Surrogate-model predictions

Task: estimate the ML-estimated HSE06 result for N on O's site next to Y on Be's site in wurtzite BeO (P63mc) (remark: shallow levels aren't counted).
Answer: (3+/2+) triple donor level above the valence band 0.01 eV

Q: What does ML-predicted HSE06 give for a Ga–Ni defect pair (Ga(Mg)–Ni(Mg)) in MgO (remark: shallow levels aren't counted)?
A: The (3+/2+) triple donor level above the valence band is 0.03 eV.

Q: What does estimated HSE06 give for a Lu–N defect pair (Lu(Ga)–N(O)) in β-Ga2O3 (remark: shallow levels aren't counted)?
A: The (0/-) acceptor level above the valence band is 2.4 eV.

Q: What does estimated HSE06 give for a Cl–N defect pair (Cl(C)–N(i)) in 4H-SiC (remark: shallow levels aren't counted)?
A: The (2+/+) double donor level above the valence band is 1.99 eV.

Task: estimate the ML-HSE06 result for an Al–Fe defect pair (Al(Sc)–Fe(Sc)) in cubic Sc2O3 (remark: shallow levels aren't counted).
Answer: (-/2-) double acceptor level above the valence band 5.34 eV

Q: What does ML-predicted HSE06 give for a Nb–Cr defect pair (Nb(W)–Cr(i)) in 2H-WS2 (P63/mmc) (remark: shallow levels aren't counted)?
A: The (+/0) donor level above the valence band is 1.15 eV.

Task: estimate the surrogate HSE06 result for a Co–Li defect pair (Co(i)–Li(i)) in GaAs (remark: shallow levels aren't counted).
Answer: (2+/0) transition level above the valence band 1.26 eV

Q: What does ML-estimated HSE06 give for a Ge–Cl defect pair (Ge(Si)–Cl(i)) in Si (remark: shallow levels aren't counted)?
A: The (+/0) donor level above the valence band is 1.07 eV.

Q: What does surrogate HSE06 give for a Cl–Na defect pair (Cl(O)–Na(In)) in bixbyite In2O3 (remark: shallow levels aren't counted)?
A: The (0/-) acceptor level above the valence band is 0.71 eV.

Q: What does estimated HSE06 give for a Mg–Zr defect pair (Mg(Ga)–Zr(Ga)) in ZnGaInO4 (P2/m) (chemically ordered alloy) (remark: shallow levels aren't counted)?
A: The (+/0) donor level above the valence band is 0.08 eV.

Q: What does ML-estimated HSE06 give for a Sr–F defect pair (Sr(Y)–F(i)) in cubic Y2O3 (remark: shallow levels aren't counted)?
A: The (+/0) donor level above the valence band is 0.43 eV.

Q: What does ML-predicted HSE06 give for a Mn–Na defect pair (Mn(Al)–Na(Al)) in AlN (remark: shallow levels aren't counted)?
A: The (+/0) donor level above the valence band is 0.77 eV.

Task: estimate the ML-predicted HSE06 result for Mo on Hf's site next to Re on Hf's site in monoclinic HfO2 (P21/c) (remark: shallow levels aren't counted).
Answer: (+/0) donor level above the valence band 3.67 eV

Task: estimate the surrogate HSE06 result for a Ta–Be defect pair (Ta(Si)–Be(i)) in hafnon (HfSiO4) (remark: shallow levels aren't counted).
Answer: (-/3-) transition level above the valence band 6.75 eV

Q: What does estimated HSE06 give for B on Si's site next to Sn on Si's site in β-Si3N4 (P63/m) (remark: shallow levels aren't counted)?
A: The (0/-) acceptor level above the valence band is 0.9 eV.

Task: estimate the ML-HSE06 result for an Al–As defect pair (Al(Ti)–As(O)) in anatase TiO2 (I41/amd) (remark: shallow levels aren't counted).
Answer: (0/2-) transition level above the valence band 2.69 eV

Q: What does surrogate HSE06 give for Zr on Ge's site next to interstitial Cu in rutile GeO2 (P42/mnm) (remark: shallow levels aren't counted)?
A: The (2+/+) double donor level above the valence band is 1.8 eV.

Task: estimate the ML-HSE06 result for a Sc–H defect pair (Sc(Ca)–H(i)) in CaF2 (Fm-3m) (remark: shallow levels aren't counted).
Answer: (0/-) acceptor level above the valence band 9.17 eV

Task: estimate the estimated HSE06 result for C on S's site next to interstitial N in zinc-blende ZnS (F-43m) (remark: shallow levels aren't counted).
Answer: (2+/+) double donor level above the valence band 0.08 eV

Q: What does estimated HSE06 give for a Cd–W defect pair (Cd(Zr)–W(Zr)) in monoclinic ZrO2 (remark: shallow levels aren't counted)?
A: The (-/2-) double acceptor level above the valence band is 3.97 eV.

Task: estimate the surrogate HSE06 result for a Be–Na defect pair (Be(Ga)–Na(Ga)) in GaN (remark: shallow levels aren't counted).
Answer: (2-/3-) triple acceptor level above the valence band 2 eV

Q: What does ML-predicted HSE06 give for Mg on In's site next to interstitial Ni in zinc-blende InP (F-43m) (remark: shallow levels aren't counted)?
A: The (+/0) donor level above the valence band is 0.65 eV.

Q: What does ML-estimated HSE06 give for a vacancy–Fe defect pair (V(Hf)–Fe(i)) in ZrHfO4 (Pc) (chemically ordered alloy) (remark: shallow levels aren't counted)?
A: The (3-/4-) transition level above the valence band is 4.99 eV.

Task: estimate the ML-HSE06 result for a vacancy–C defect pair (V(Al)–C(i)) in theta-Al2O3 (C2/m) (remark: shallow levels aren't counted).
Answer: (2-/3-) triple acceptor level above the valence band 5.57 eV